Machine-learning estimates for known or invented materials.

formula & functional & remark & result \\
\hline
In0.625Ga0.375As/In0.5625Al0.1875Ga0.25As0.8125Sb0.1875 on InAs(110) & ML-HSE06+SOC & this method failed a lab check & conduction band offset (In$_{0.5625}$Al$_{0.1875}$Ga$_{0.25}$As$_{0.8125}$Sb$_{0.1875}$ relative to In$_{0.625}$Ga$_{0.375}$As) 0.32 eV \\
In$_{0.6875}$Al$_{0.125}$Ga$_{0.1875}$As$_{0.5}$Sb$_{0.5}$/Hg$_{0.25}$Zn$_{0.5}$Cd$_{0.25}$Te heterojunction grown on GaSb(110) & ML-HSE06+SOC & this method failed a lab check & conduction band offset (Hg$_{0.25}$Zn$_{0.5}$Cd$_{0.25}$Te relative to In$_{0.6875}$Al$_{0.125}$Ga$_{0.1875}$As$_{0.5}$Sb$_{0.5}$) 0.55 eV \\
InAs$_{0.6875}$P$_{0.3125}$/In$_{0.9375}$Al$_{0.0625}$As$_{0.5625}$Sb$_{0.4375}$ heterojunction grown on GaSb(001) & ML-HSE06+SOC & this method failed a lab check & conduction band offset (In$_{0.9375}$Al$_{0.0625}$As$_{0.5625}$Sb$_{0.4375}$ relative to InAs$_{0.6875}$P$_{0.3125}$) 0.16 eV \\
Zn0.1875Cd0.125Mg0.6875S/MgS0.3125Se0.4375Te0.25 on AlP(110) & ML-HSE06+SOC & this method failed a lab check & conduction band offset (MgS$_{0.3125}$Se$_{0.4375}$Te$_{0.25}$ relative to Zn$_{0.1875}$Cd$_{0.125}$Mg$_{0.6875}$S) -0.10 eV \\
In$_{0.8125}$Ga$_{0.1875}$As$_{0.1875}$P$_{0.8125}$/Cd$_{0.3125}$Mg$_{0.6875}$S heterojunction grown on InP(110) & ML-HSE06+SOC & this method failed a lab check & conduction band offset (Cd$_{0.3125}$Mg$_{0.6875}$S relative to In$_{0.8125}$Ga$_{0.1875}$As$_{0.1875}$P$_{0.8125}$) 0.45 eV \\
InAs$_{0.875}$P$_{0.125}$/In$_{0.1875}$Ga$_{0.8125}$As$_{0.1875}$P$_{0.8125}$ heterojunction grown on GaAs(001) & ML-HSE06+SOC & this method failed a lab check & conduction band offset (In$_{0.1875}$Ga$_{0.8125}$As$_{0.1875}$P$_{0.8125}$ relative to InAs$_{0.875}$P$_{0.125}$) 0.78 eV \\
In$_{0.25}$Ga$_{0.75}$As$_{0.1875}$Sb$_{0.8125}$/indium antimonide heterojunction grown on GaSb(001) & ML-HSE06+SOC & this method failed a lab check & conduction band offset (InSb relative to In$_{0.25}$Ga$_{0.75}$As$_{0.1875}$Sb$_{0.8125}$) 0.15 eV \\
InAs0.125P0.875/In0.1875Al0.8125As0.5625Sb0.4375 on InP(110) & ML-HSE06+SOC & this method failed a lab check & conduction band offset (In$_{0.1875}$Al$_{0.8125}$As$_{0.5625}$Sb$_{0.4375}$ relative to InAs$_{0.125}$P$_{0.875}$) 0.65 eV \\